Estimates, from a fitted model

For each compound: ML-estimated thermal conductivity k [W/(m K)]; ML-estimated elastic modulus [GPa]; ML-estimated polycrystalline bulk modulus [gigapascals]
Tm4Sr3O9 (space group R-3m): 2.35 162 120
Pr2Ti2O7 (praseodymium dititanate) (space group Fd-3m): 1.86 234 180
MnSbSe3: 1.47 41.6 34
Sn2Ni3Se2: 17.2 94 80
ScIn0.1Ga1.9MoO6: 4.84 179 180
Hg0.56Cd0.44S (space group F-43m): 1.63 45.7 57
Co2GeC9IO9: 3.98 27.5 20
Gd2.98Pb0.02Fe5O12: 4.49 182 160
Y2Zr2O7: 2.21 233 170
KCsSe: 0.83 17.6 16
AgPbSF: 0.55 53 57
AgH (silver monohydride): 3.47 52 55
AgErAs2 (space group Pnma): 14.0 102 90
HCl0.25F0.75: 1.77 10.6 7.8
Bi2Zn2Nd: 4.15 61 53
LiY0.6Lu0.4F4: 4.26 94 80